# Properties predicted by machine learning (not calculations)

Task: estimate the ML-r2SCAN with HSE06's shift result for melt-quenched amorphous barium-selenium (56 at.% Ba and 44 at.% Se) (remark: a learned potential made the glass; this method failed a lab check).
Answer: predicted Tauc bandgap E$_{g}$ 2.50 eV

Q: What does ML-r2SCAN with HSE06's shift give for melt-quenched amorphous arsenic-phosphorus-selenium-sulfur (7 at.% As, 15 at.% P, 19 at.% Se and 59 at.% S) (remark: a learned potential made the glass; this method failed a lab check)?
A: The predicted Tauc bandgap E$_{g}$ is 2.12 eV.

Task: estimate the ML-r2SCAN with HSE06's shift result for amorphous Ge36S38Te26 (remark: a learned potential made the glass; this method failed a lab check).
Answer: predicted Tauc bandgap E$_{g}$ 0.95 eV

Task: estimate the ML-r2SCAN with HSE06's shift result for melt-quenched amorphous Si-W-Mg-O (cation ratio Si:W:Mg = 74:22:4) (remark: a learned potential made the glass; this method failed a lab check).
Answer: predicted Tauc bandgap E$_{g}$ 4.59 eV

Task: estimate the ML-r2SCAN with HSE06's shift result for melt-quenched amorphous lanthanum-zinc-selenium-sulfur (20 at.% La, 16 at.% Zn, 30 at.% Se and 34 at.% S) (remark: a learned potential made the glass; this method failed a lab check).
Answer: predicted Tauc bandgap E$_{g}$ 2.40 eV

Task: estimate the ML-r2SCAN with HSE06's shift result for amorphous Hf69Ge31 oxide (remark: a learned potential made the glass; this method failed a lab check).
Answer: predicted Tauc bandgap E$_{g}$ 5.25 eV

Task: estimate the ML-r2SCAN with HSE06's shift result for melt-quenched amorphous Si$_{24.8}$P$_{12.2}$O$_{28.3}$N$_{34.6}$ (remark: a learned potential made the glass; this method failed a lab check).
Answer: predicted Tauc bandgap E$_{g}$ 5.10 eV

Q: What does ML-r2SCAN with HSE06's shift give for melt-quenched amorphous Si-Mg-Al-O (cation ratio Si:Mg:Al = 51:26:23) (remark: a learned potential made the glass; this method failed a lab check)?
A: The predicted Tauc bandgap E$_{g}$ is 6.11 eV.

Task: estimate the ML-r2SCAN with HSE06's shift result for melt-quenched amorphous Zr-Sr-Si-O (cation ratio Zr:Sr:Si = 59:28:13) (remark: a learned potential made the glass; this method failed a lab check).
Answer: predicted Tauc bandgap E$_{g}$ 5.35 eV

Q: What does ML-r2SCAN with HSE06's shift give for amorphous Si80Ca20 oxynitride with 48% N (remark: a learned potential made the glass; this method failed a lab check)?
A: The predicted Tauc bandgap E$_{g}$ is 5.16 eV.

Task: estimate the ML-r2SCAN with HSE06's shift result for melt-quenched amorphous Ti-Hf-Zr-Al-O (cation ratio Ti:Hf:Zr:Al = 29:28:26:17) (remark: a learned potential made the glass; this method failed a lab check).
Answer: predicted Tauc bandgap E$_{g}$ 4.35 eV

Q: What does ML-r2SCAN with HSE06's shift give for melt-quenched amorphous (Te$_{0.53}$Ti$_{0.47}$)O$_{2}$ (remark: a learned potential made the glass; this method failed a lab check)?
A: The predicted Tauc bandgap E$_{g}$ is 3.61 eV.

Task: estimate the ML-r2SCAN with HSE06's shift result for melt-quenched amorphous Y$_{40.9}$Al$_{3.6}$O$_{33.3}$N$_{22.2}$ (remark: a learned potential made the glass; this method failed a lab check).
Answer: predicted Tauc bandgap E$_{g}$ 3.15 eV

Q: What does ML-r2SCAN with HSE06's shift give for melt-quenched amorphous La$_{31.9}$Zr$_{8}$O$_{52.9}$N$_{7.2}$ (remark: a learned potential made the glass; this method failed a lab check)?
A: The predicted Tauc bandgap E$_{g}$ is 3.51 eV.

Q: What does ML-r2SCAN with HSE06's shift give for amorphous As72W28 oxynitride with 30% N (remark: a learned potential made the glass; this method failed a lab check)?
A: The predicted Tauc bandgap E$_{g}$ is 3.08 eV.

Q: What does ML-r2SCAN with HSE06's shift give for melt-quenched amorphous Hf-Zr-Ba-O (cation ratio Hf:Zr:Ba = 58:22:20) (remark: a learned potential made the glass; this method failed a lab check)?
A: The predicted Tauc bandgap E$_{g}$ is 5.40 eV.